Machine-learning estimates (not first-principles results):

Q: What does ML-r²SCAN+rVV10 give for hexagonal NbN (10-10) grown on MnO2 (100) (remark: this method failed a lab check)?
A: The work of separation is 2.06 J/m^2.

Task: estimate the ML-HSE06 result for a-Y24.2Mg15.3Si3O57.5 (remark: a learned potential made the glass).
Answer: estimated bandgap with tail states 4.83 eV

Task: estimate the ML-r²SCAN+U result for ScGaO3 (C2/c) (at 300 K).
Answer: lattice thermal conductivity κ_l in the absence of isotopic disorder 15.4 W/mK

Task: estimate the ML-r2SCAN result for amorphous SiO2/HfO2 with a mixed-oxide dipole layer (75% Cs, 25% Zr) (remark: a learned potential made the glass; this method failed a lab check; the HfO2 is largely crystalline).
Answer: gate threshold voltage shift -1.700 V